Estimated by a model fitted to DFT

We ran ML-estimated r²SCAN+rVV10 on Pt(100)/Mo3Ga(110) and found that its work of separation W_sep is 5.66 J/m².
We ran ML-estimated r²SCAN+rVV10 on Nb3B4(001)/CaO2(001) (remark: this method failed a lab check: work of separation) and found that its work of separation W_sep is 6.65 J/m².
When MoSi2(101)/Cu3Al(001) is calculated with ML-estimated r²SCAN+rVV10, the work of separation W_sep is 3 J/m².
When R32 Ni3Se2(11-20) on P42/nmc ZrO2(100) is calculated with ML-estimated r²SCAN+rVV10 (remark: this method failed a lab check: work of separation), the work of separation W_sep is 1.6 J/m².